Estimated by a model fitted to DFT

ML-predicted r2SCAN+rVV10 run on tetragonal SrNb4O6(001)/trigonal magnesium iodide (01-11) interface (remark: this method failed a lab check: work of separation) finished: ideal work of separation (W_sep) = 0.86 J m⁻²
ML-predicted r2SCAN+rVV10 run on hexagonal tungsten carbide (10-10)/cubic potassium hexafluorosilicate (111) interface (remark: this method failed a lab check: work of separation) finished: ideal work of separation (W_sep) = 0.32 J m⁻²